europium cobalt silicide EuCo₂Si₂ [I4/mmm, tetragonal] by ML-r²SCAN => wavelength (dip in reflectance) 483 nm
intermetallic MgTiCu₂ [P4/mmm, tetragonal] by ML-r²SCAN => wavelength (dip in reflectance) 464 nm
CMg₂Zn₂Ga₂ [R-3m, rhombohedral] by ML-r²SCAN => wavelength (dip in reflectance) 583 nm
intermetallic SrScGa₁₇ [Im-3m, cubic] by ML-r²SCAN => wavelength (dip in reflectance) 569 nm
Sc4In4CuPdRh2 [Cmcm] by ML-r²SCAN => wavelength (dip in reflectance) 454 nm
Y₁₂In₁₂FeCo₃Si₈ [P-6m2, hexagonal] by ML-r²SCAN => wavelength (dip in reflectance) 532 nm
Cu2HfAl [P63/mmc] by ML-r²SCAN => wavelength (dip in reflectance) 594 nm
Ca₂GeFe [Amm2, orthorhombic] by ML-r²SCAN => wavelength (dip in reflectance) 491 nm
intermetallic Cr₂Mn₃Sn [P4/mmm, tetragonal] by ML-r²SCAN => wavelength (dip in reflectance) 476 nm
intermetallic Au₃Ga₄ [R-3m, rhombohedral] by ML-r²SCAN => wavelength (dip in reflectance) 589 nm
intermetallic BaCu₂Al [R-3m, rhombohedral] by ML-r²SCAN => wavelength (dip in reflectance) 404 nm
Mn7Po3Sb3TeRu [R3m] by ML-r²SCAN => wavelength (dip in reflectance) 510 nm